Output of a DFT surrogate for real and hypothetical materials (not first-principles results).

ML-r²SCAN run on a-Si₁₉.₈La₁₆.₂O₆₄ (remark: a learned potential made the glass) finished: predicted bandgap with tail states = 4.56 eV
ML-HSE run on a-Si₁₈.₈Mg₁₆.₁Ta₂.₃Ti₁.₁O₆₁.₇ (remark: a learned potential made the glass) finished: predicted bandgap with tail states = 4.90 eV
ML-HSE run on a-SbS (atomic ratio Sb:S = 39:61) (remark: a learned potential made the glass) finished: predicted energy gap excluding band tails = 2.26 eV
ML-HSE run on amorphous Ge23Ga7Se70 (remark: a learned potential made the glass) finished: predicted energy gap excluding band tails = 2.24 eV
ML-HSE run on a-GaS₃ (remark: a learned potential made the glass) finished: predicted energy gap excluding band tails = 2.40 eV
ML-r²SCAN run on a-Al₂₇.₂Mg₁₆O₅₆.₈ (remark: a learned potential made the glass) finished: predicted bandgap with tail states = 3.77 eV
ML-r2SCAN+D3 run on amorphous Al22S78 (remark: a learned potential made the glass) finished: predicted energy gap excluding band tails = 2.09 eV
ML-HSE run on a-Si–La–O–N (24.6 at.% Si, 12.7 at.% La, 52.1 at.% O and 10.7 at.% N) (remark: a learned potential made the glass) finished: predicted bandgap with tail states = 4.71 eV
ML-r2SCAN+D3 run on a-GaAsTe (atomic ratio Ga:As:Te = 10:25:65) (remark: a learned potential made the glass) finished: predicted energy gap excluding band tails = 0.98 eV
ML-HSE run on a-GaGeTe (atomic ratio Ga:Ge:Te = 3:13:84) (remark: a learned potential made the glass) finished: predicted energy gap excluding band tails = 1.22 eV
ML-r2SCAN+D3 run on a-GaGeTeSe (atomic ratio Ga:Ge:Te:Se = 13:21:49:17) (remark: a learned potential made the glass) finished: predicted energy gap excluding band tails = 1.08 eV
ML-HSE run on amorphous La62Ta22As16 oxide (remark: a learned potential made the glass) finished: predicted bandgap with tail states = 5.01 eV
ML-r²SCAN run on a-La₁₆.₆Si₁₅.₂Ti₄.₃O₆₃.₉ (remark: a learned potential made the glass) finished: predicted bandgap with tail states = 3.72 eV
ML-HSE run on a-Sc–Si–O–N (27.5 at.% Sc, 13 at.% Si, 44 at.% O and 15.5 at.% N) (remark: a learned potential made the glass) finished: predicted bandgap with tail states = 4.13 eV
ML-HSE run on amorphous Si92Re8 oxynitride with 26% N (remark: a learned potential made the glass) finished: predicted bandgap with tail states = 3.59 eV
ML-r2SCAN+D3 run on a-AsTe (atomic ratio As:Te = 58:42) (remark: a learned potential made the glass) finished: predicted energy gap excluding band tails = 1.05 eV